Surrogate-model predictions

formula	space group	system	method	remark	result
SiO2	P3221	Cd migration by the interstitial mechanism, α-quartz, charge +2	ML-estimated r2SCAN meta-GGA	-	migration barrier 0.15 eV
rock-salt titanium carbide	-	vacancy-assisted diffusion of substitutional germanium on titanium sites	ML-estimated r2SCAN meta-GGA	-	migration barrier 5.02 eV
h-BN	P63/mmc	N on B's site next to Si on B's site	surrogate HSE06 hybrid DFT	-	complex binding energy (positive = bound) for N_B⁰ + Si_B⁺¹ ⇌ (N_B–Si_B)⁺¹ 0.68 eV
hafnon (hafnium silicate)	-	Zn_Si-C_Hf	estimated HSE06 hybrid DFT	-	complex binding energy (positive = bound) for C_Hf⁻⁴ + Zn_Si⁻² ⇌ (C_Hf–Zn_Si)⁻⁶ -1.6 eV
HfO2	Pca21	B on Hf's site next to interstitial Cr	surrogate HSE06 hybrid DFT	-	complex binding energy (positive = bound) for EF at the CBM 0.51 eV
rutile SnO2	P42/mnm	interstitial Cu next to interstitial Ni	surrogate HSE06 hybrid DFT	-	complex binding energy (positive = bound) for Cuᵢ⁺¹ + Niᵢ⁰ ⇌ (Cuᵢ–Niᵢ)⁺¹ 0.46 eV
HfZrO4	Pc	N on O's site next to Re on Hf's site, an ordered alloy	ML-estimated HSE06 hybrid DFT	-	complex binding energy (positive = bound) for neutral pair from neutral constituents 2.51 eV
MgO (magnesium oxide)	-	Fᵢ-Mn_Mg	surrogate HSE06 hybrid DFT	-	complex binding energy (positive = bound) for Mn_Mg⁰ + Fᵢ⁻¹ ⇌ (Mn_Mg–Fᵢ)⁻¹ 0.19 eV
monoclinic gallium oxide	-	Liᵢ-Sr_Ga	estimated HSE06 hybrid DFT	shallow levels aren't counted	ε(+1/0) − Ev 0.62 eV
BeO	P63mc	Mo migration by the vacancy mechanism, wurtzite, on Be's site, paired with a vacancy of Be, charge 0	estimated r2SCAN meta-GGA	-	migration barrier 2.63 eV
fluorite-type calcium fluoride	-	diffusion of interstitial palladium, charge state +2	estimated HSE06 hybrid DFT	-	migration barrier 2.16 eV
wurtzite AlN	P63mc	As on N's site next to Mg on Al's site	surrogate HSE06 hybrid DFT	-	complex binding energy (positive = bound) for As_N⁺³ + Mg_Al⁰ + h⁺ ⇌ (As_N–Mg_Al)⁺⁴ 2.75 eV
monoclinic ZrO2	P21/c	P on Zr's site next to W on Zr's site	estimated HSE06 hybrid DFT	shallow levels aren't counted	ε(+1/-1) − Ev 4.1 eV
GaAs	F-43m	Ni migration by the vacancy mechanism, zinc-blende, on Ga's site, paired with a vacancy of Ga, charge -2	ML-predicted r2SCAN meta-GGA	-	migration barrier 2.11 eV
AlAs (aluminum arsenide)	-	diffusion of interstitial tin, charge state +4	ML-estimated r2SCAN meta-GGA	-	migration barrier 2.22 eV
fluorite-type nickel disilicide	-	vacancy-assisted diffusion of substitutional carbon on silicon sites	ML-predicted r2SCAN meta-GGA	-	migration barrier 1.61 eV
zinc-blende ZnS	-	diffusion of interstitial rhenium, charge state +2	estimated r2SCAN meta-GGA	-	migration barrier 1.04 eV
antiferrodistortive strontium titanate	-	Liᵢ-In_Sr	ML-predicted HSE06 hybrid DFT	shallow levels aren't counted	ε(+2/+1) − Ev 3.37 eV
cubic boron arsenide	-	Coᵢ-Si_B	ML-estimated HSE06 hybrid DFT	-	complex binding energy (positive = bound) for Si_B⁺¹ + Coᵢ⁰ + e⁻ ⇌ (Si_B–Coᵢ)⁰ 0.23 eV
4H-silicon carbide	-	O_C-In_C	surrogate HSE06 hybrid DFT	-	complex binding energy (positive = bound) for neutral pair from neutral constituents 2.25 eV
InP (indium phosphide)	-	Te_P-Re_In	ML-predicted HSE06 hybrid DFT	-	complex binding energy (positive = bound) for EF at the VBM -0.65 eV
cuprite cuprous oxide	-	diffusion of interstitial iron, charge state +2	ML-predicted HSE06 hybrid DFT	-	migration barrier 0.62 eV
ceria (CeO2)	Fm-3m	As on Ce's site next to Mg on Ce's site	ML-predicted HSE06 hybrid DFT	-	complex binding energy (positive = bound) for As_Ce⁺¹ + Mg_Ce⁰ ⇌ (As_Ce–Mg_Ce)⁺¹ 0.77 eV
diamond cubic Si	Fd-3m	Zn on Si's site next to interstitial K	estimated HSE06 hybrid DFT	-	complex binding energy (positive = bound) for Zn_Si⁰ + Kᵢ⁺¹ ⇌ (Zn_Si–Kᵢ)⁺¹ 0.51 eV